Formula; Symmetry; Theory; Result
Ga2GeP4Zn; I-42m; ML-DFT-r2SCAN; electronic dielectric permittivity ε_el (r2SCAN meta-GGA) 9.8
AsCdPSi; I212121; ML-DFT-r2SCAN; electronic dielectric permittivity ε_el (r2SCAN meta-GGA) 10.3
ordered MgSe0.2S0.8; P2/m; ML-DFT-r2SCAN; electronic dielectric permittivity ε_el (r2SCAN meta-GGA) 5.04
Ca2HfZrO6; Pna21; ML-DFT-r2SCAN; electronic dielectric permittivity ε_el (r2SCAN meta-GGA) 4.08
AgAuO2 (silver gold oxide); C2; ML-DFT-HSE06; high-frequency dielectric constant ε_∞ 6.41
BaTa2MoO9 (barium tantalum molybdenum oxide); P1; ML-DFT-r2SCAN; high-frequency dielectric constant ε_∞ 4.56
TlYS2 (thallium yttrium sulfide); R-3m; ML-DFT-r2SCAN; high-frequency dielectric constant ε_∞ 6.58
As2O5Sr6Ti; Cm; ML-DFT-HSE06; high-frequency dielectric constant ε_∞ 4.88
AgGaO2 (silver gallium oxide); R-3m; ML-DFT-r2SCAN; electronic dielectric permittivity ε_el (r2SCAN meta-GGA) 5.61
GeLiO4P; P-421m; ML-DFT-HSE06; high-frequency dielectric constant ε_∞ 2.89
MgSn(BO3)2; R-3; ML-r2SCANh; high-frequency dielectric constant ε_∞ 3.08
Ba2O6SbY; P-3m1; ML-DFT-r2SCAN; high-frequency dielectric constant ε_∞ 3.88
TlTaWO6 (thallium tantalum tungsten oxide); Ima2; ML-r2SCANh; high-frequency dielectric constant ε_∞ 4.56
CdFr10In3SbTe9; Cm; ML-HSEsol; high-frequency dielectric constant ε_∞ 4.85
ordered Be2Si0.5Ge0.5NO2F; P-1; ML-r2SCAN+U and HSE06; high-frequency dielectric constant ε_∞ 2.86
NaHgAsO4; I-4; ML-DFT-r2SCAN; electronic dielectric permittivity ε_el (r2SCAN meta-GGA) 3.30
C3MgS3Sr2Tb; I4/m; ML-DFT-HSE06; high-frequency dielectric constant ε_∞ 5.05
ordered AgSe0.5S1.5; Cc; ML-DFT-HSE06; high-frequency dielectric constant ε_∞ 6.64
Cu3Ni2O6Sb; R-3c; ML-DFT-HSE06; high-frequency dielectric constant ε_∞ 4.97
K2C6B4Br2·2H2O; P21/c; ML-DFT-HSE06; high-frequency dielectric constant ε_∞ 3.19
Sr5YTi5N11 (strontium yttrium titanium nitride); P-1; ML-DFT-HSE06; high-frequency dielectric constant ε_∞ 5.93
GaH4FeVO4·H2O; Pc; ML-r2SCAN+U+rVV10 and HSE06; high-frequency dielectric constant ε_∞ 3.14
monoclinic LaO3V; -; ML-HSE06, on the structure from r2SCAN+U; high-frequency dielectric constant ε_∞ 5.07
AgFeF4 (silver iron fluoride); Cmcm; ML-DFT-HSE06; high-frequency dielectric constant ε_∞ 2.69